Learned estimates of DFT results for known or invented materials.

orthorhombic C$_{7}$H$_{6}$BrCl [Pna2$_{1}$] was studied in ML-r²SCAN+rVV10, where its E$_{f}$ equals -0.04 eV atom⁻¹.
orthorhombic La$_{2}$MgZnTe$_{5}$ [Cmc2$_{1}$] was studied in ML-r²SCAN+rVV10, where its E$_{f}$ equals -1.37 eV atom⁻¹.
monoclinic BaZnN [C2/m] was studied in ML-r²SCAN+rVV10, where its E$_{f}$ equals -0.48 eV atom⁻¹.
Within ML-DFT-r2SCAN, monoclinic LiLaS$_{2}$ [C2/m] is found to have an E$_{f}$ of -2.09 eV atom⁻¹.
trigonal (H$_{3}$O)Ag(HSeO$_{4}$)$_{2}$ [P321] was studied in ML-r²SCAN+rVV10, where its E$_{f}$ equals -0.81 eV atom⁻¹.
Within ML-DFT-r2SCAN, orthorhombic Y$_{5}$Cu$_{3}$Ge$_{3}$Ir$_{2}$ [Cmce] is found to have an E$_{f}$ of -0.76 eV atom⁻¹.
cubic Ti$_{2}$WAl$_{5}$Ge$_{16}$ [Fd-3m] was studied in ML-DFT-r2SCAN, where its E$_{f}$ equals 0.04 eV atom⁻¹.
Within ML-DFT-r2SCAN, tetragonal BaMgSbI [P4/nmm] is found to have an E$_{f}$ of -1.37 eV atom⁻¹.
cubic Na$_{2}$LiAlCl$_{6}$ [Fm-3m] was studied in ML-DFT-r2SCAN, where its E$_{f}$ equals -1.94 eV atom⁻¹.
Within ML-DFT-r2SCAN, rhombohedral Sc$_{2}$Ga$_{2}$S [R-3m] is found to have an E$_{f}$ of -1.15 eV atom⁻¹.
Within ML-r²SCAN+rVV10, tetragonal CsRb$_{2}$Th$_{3}$Mn$_{3}$Te$_{9}$ [P4$_{1}$] is found to have an E$_{f}$ of -1.18 eV atom⁻¹.
Within ML-DFT-r2SCAN, orthorhombic AuPdPS$_{2}$ [Cmc2$_{1}$] is found to have an E$_{f}$ of -0.28 eV atom⁻¹.